Estimates for ideal, clean interfaces

Calculations on NbAu2(11-20) grown on Sb2Se3(101) with ML-estimated r2SCAN+rVV10 (remark: this method failed a lab check: work of separation) yield a W_sep of 1.68 J/m^2.
With ML-estimated r2SCAN+rVV10, we obtain for C2/m Nb2Se(100) on Pn-3m Ag2O(110) (remark: this method failed a lab check: work of separation) a W_sep of 3.17 J/m^2.
With ML-estimated r2SCAN+rVV10, we obtain for ZrSi(001) grown on SrAg5(11-21) a W_sep of 2.03 J/m^2.
Calculations on hexagonal La(0001) grown on Cd2GeAs4(100) with ML-estimated r2SCAN+rVV10 (remark: this method failed a lab check: work of separation) yield a W_sep of 2.1 J/m^2.
Calculations on Pd(111) grown on Cu3TaS4(110) with ML-estimated r2SCAN+rVV10 (remark: this method failed a lab check: work of separation) yield a W_sep of 1.37 J/m^2.
With ML-estimated r2SCAN+rVV10, we obtain for Pbcm TlF(100) on Cmc21 ZrGeTe4(010) a W_sep of 0.22 J/m^2.
With ML-estimated r2SCAN+rVV10, we obtain for Fm-3m Al(100) on Pnma IrGe(001) a W_sep of 2.98 J/m^2.
With ML-estimated r2SCAN+rVV10, we obtain for FePd(101) grown on CaAg(010) a W_sep of 2.37 J/m^2.
Calculations on the caesium chloride-structured RuSi(110)–Ca(001) interface with ML-estimated r2SCAN+rVV10 (remark: this method has passed no lab check, and failed one on pairs that react) yield a W_sep of 2.07 J/m^2.
With ML-estimated r2SCAN+rVV10, we obtain for NiSb(10-10) grown on CuInO2(01-12) (remark: this method failed a lab check: work of separation) a W_sep of 0.64 J/m^2.
With ML-estimated r2SCAN+rVV10, we obtain for TiRe(100) grown on SrGa4(103) a W_sep of 3.29 J/m^2.
Calculations on P6/mmm ThNi2(10-11) on P63mc CdS(10-10) with ML-estimated r2SCAN+rVV10 (remark: this method failed a lab check: work of separation) yield a W_sep of 1.73 J/m^2.
Calculations on Bi2In4S9(100) grown on tetragonal BaTiO3(110) with ML-estimated r2SCAN+rVV10 yield a W_sep of 0.77 J/m^2.
Calculations on Co2MnSi(211) grown on Sn(110) with ML-estimated r2SCAN+rVV10 yield a W_sep of 2.48 J/m^2.
With ML-estimated r2SCAN+rVV10, we obtain for Ti2InN(0001) grown on Sc2O2S(0001) (remark: this method failed a lab check: work of separation) a W_sep of 2.23 J/m^2.
Calculations on Pm-3m HfRu(111) on Fm-3m VH2(111) with ML-estimated r2SCAN+rVV10 yield a W_sep of 3.34 J/m^2.
With ML-estimated r2SCAN+rVV10, we obtain for In(101) grown on ZrTe(10-11) a W_sep of 1.72 J/m^2.
With ML-estimated r2SCAN+rVV10, we obtain for t-HfO2(101) grown on YVO4(100) a W_sep of 1.4 J/m^2.
With ML-estimated r2SCAN+rVV10, we obtain for Cd2GeAs4(100) grown on KNdS2(0001) a W_sep of 0.39 J/m^2.
Calculations on NiSb(0001) grown on Pb(100) with ML-estimated r2SCAN+rVV10 yield a W_sep of 2.17 J/m^2.
With ML-estimated r2SCAN+rVV10, we obtain for CsPbF3(100) grown on TmOI(001) a W_sep of 0.23 J/m^2.
With ML-estimated r2SCAN+rVV10, we obtain for Cr3C2(001) grown on VRh3(100) a W_sep of 5.84 J/m^2.
With ML-estimated r2SCAN+rVV10, we obtain for BaPd(010) grown on CaO(100) (remark: this method failed a lab check: work of separation) a W_sep of 0.4 J/m^2.
Calculations on Ti2O(0001) grown on Pd4S(001) with ML-estimated r2SCAN+rVV10 yield a W_sep of 5.43 J/m^2.
Calculations on HoHg(110) grown on Mg2Si(110) with ML-estimated r2SCAN+rVV10 (remark: this method failed a lab check: work of separation) yield a W_sep of 1.79 J/m^2.
With ML-estimated r2SCAN+rVV10, we obtain for ZnTe(110) grown on Lu2Sn2O7(110) a W_sep of 0.48 J/m^2.
Calculations on Fm-3m Au(100) on Pm-3m HoTl(111) with ML-estimated r2SCAN+rVV10 yield a W_sep of 2.71 J/m^2.
With ML-estimated r2SCAN+rVV10, we obtain for MnAs(10-10) grown on Co2FeAl(100) a W_sep of 2.85 J/m^2.
With ML-estimated r2SCAN+rVV10, we obtain for Tm(10-10) grown on MoSi2(110) a W_sep of 3.36 J/m^2.
With ML-estimated r2SCAN+rVV10, we obtain for BeSe(111)A grown on KYS2(0001) a W_sep of 0.24 J/m^2.
With ML-estimated r2SCAN+rVV10, we obtain for AlGaN2(110) [wurtzite (10-10)] grown on MgO(100) a W_sep of 1.06 J/m^2.
Calculations on GaGeTe(0001) grown on MgI2(0001) with ML-estimated r2SCAN+rVV10 yield a W_sep of 0.22 J/m^2.